Surrogate-model predictions for known or invented materials (not calculations):

With ML-DFT-r2SCAN, we obtain for Bi2SrRaO6 in P21 a hole density of states mass of 1.87 m_e.